# Estimates from a network trained on simulations (not simulated directly)

## trigonal lithium gallium titanium oxide (LiGaTi2O6) [P-31m], (0001) surface, from the bulk band edges
ML-HSE06 hybrid DFT results
E_vac − E_VBM: 7.45 eV

## monoclinic LaBO3 (10-1) surface [P21/m], from the bulk band edges
ML-HSE06 hybrid DFT results
E_vac − E_VBM: 6.86 eV

## B3 MgTe (100) surface, from the bulk band edges
ML-HSE06 hybrid DFT results
E_vac − E_VBM: 7.19 eV

## rhombohedral Al12Zn3Sb8Te3As4 (21-34) surface [R-3m], from the bulk band edges
ML-r2SCAN meta-GGA results
E_vac − E_VBM: 4.95 eV

## alpha-GaF3 (10-14) surface, from the bulk band edges
ML-HSE06 hybrid DFT results
E_vac − E_VBM: 12.06 eV

## BaW2O7 [C2/c], (010) surface, from the bulk band edges
ML-r2SCAN meta-GGA results
E_vac − E_VBM: 6.89 eV

## La3GeN4F [Pnma], (011) surface, from the bulk band edges
ML-r2SCAN meta-GGA results
E_vac − E_VBM: 3.14 eV

## orthorhombic NaHF2 (101) surface [Pnnm], from the bulk band edges
ML-HSE06 hybrid DFT results
E_vac − E_VBM: 9.98 eV

## cubic cesium platinum bromide (Cs2PtBr6) [Fm-3m], (210) surface, from the bulk band edges
ML-HSE06 hybrid DFT results
E_vac − E_VBM: 7.08 eV

## rhombohedral tin oxide (Sn2O3) [R-3], (0001) surface, from the bulk band edges
ML-r2SCAN+rVV10 results
E_vac − E_VBM: 5.30 eV

## rhombohedral CaGa4P4S (11-20) surface [R3m], from the bulk band edges
ML-HSE06 hybrid DFT results
E_vac − E_VBM: 5.22 eV

## tetragonal copper titanium sulfide (Cu4TiS4) [I-42m], (001) surface, from the bulk band edges
ML-HSE06 hybrid DFT results
E_vac − E_VBM: 6.75 eV

## orthorhombic InGaSe2S (110) surface [Cmc21], from the bulk band edges
ML-HSE06 hybrid DFT results
E_vac − E_VBM: 6.48 eV

## Hf16Sc7Tl8BiS48 [P-1], (20-1) surface, from the bulk band edges
ML-HSE06 hybrid DFT results
E_vac − E_VBM: 5.80 eV

## CsBrF [I4/mmm], (001) surface, from the bulk band edges
ML-HSE06 hybrid DFT results
E_vac − E_VBM: 6.18 eV

## tetragonal strontium selenide (SrSe2) [I4/mcm], (110) surface, from the bulk band edges
ML-r2SCAN+rVV10 results
E_vac − E_VBM: 4.34 eV

## monoclinic Cr(BF4)F2 (110) surface [C2/m], from the bulk band edges
ML-HSE06 hybrid DFT results
E_vac − E_VBM: 11.01 eV

## monoclinic barium nickel oxide (Ba3Ni2O7) [Pm], (111) surface, from the bulk band edges
ML-HSE06 hybrid DFT results
E_vac − E_VBM: 5.45 eV

## Sc2Si2O7 [Fd-3m], (110) surface, from the bulk band edges
ML-r2SCAN meta-GGA results
E_vac − E_VBM: 6.79 eV

## SrSbSe3 [P212121], (011) surface, from the bulk band edges
ML-r2SCAN+rVV10 results
E_vac − E_VBM: 5.00 eV

## CsScGeS3 [P21/m], (100) surface, from the bulk band edges
ML-r2SCAN+rVV10 results
E_vac − E_VBM: 2.60 eV

## monoclinic HfSnCO6 (011) surface [P21/c], from the bulk band edges
ML-HSE06 hybrid DFT results
E_vac − E_VBM: 8.97 eV

## tetragonal Cs2SiH5F (213) surface [I4mm], from the bulk band edges
ML-HSE06 hybrid DFT results
E_vac − E_VBM: 4.73 eV

## Sr3MnPa2O9 [C2/c], (001) surface, from the bulk band edges
ML-HSE06 hybrid DFT results
E_vac − E_VBM: 3.92 eV

## orthorhombic C8H7BF3K (001) surface [Pca21], from the bulk band edges
ML-HSE06 hybrid DFT results
E_vac − E_VBM: 6.24 eV

## orthorhombic CsCrO3Cl (110) surface [I222], from the bulk band edges
ML-HSE06 hybrid DFT results
E_vac − E_VBM: 8.47 eV

## orthorhombic Na2GeO3 (010) surface [Cmc21], from the bulk band edges
ML-r2SCAN meta-GGA results
E_vac − E_VBM: 5.31 eV

## monoclinic sodium mercury fluoride (NaHgF3) [P21/c], (001) surface, from the bulk band edges
ML-r2SCAN meta-GGA results
E_vac − E_VBM: 6.93 eV

## Ca10As2S7 [C2/m], (131) surface, from the bulk band edges
ML-r2SCAN meta-GGA results
E_vac − E_VBM: 3.60 eV

## orthorhombic Na3MoO4F (001) surface [Pnma], from the bulk band edges
ML-HSE06 hybrid DFT results
E_vac − E_VBM: 7.21 eV

## orthorhombic Ba4FeSbO8 (010) surface [Cmmm], from the bulk band edges
ML-HSE06 hybrid DFT results
E_vac − E_VBM: 3.90 eV

## Tl4Bi2S5 [P3m1], (11-20) surface, from the bulk band edges
ML-HSE06 hybrid DFT results
E_vac − E_VBM: 4.81 eV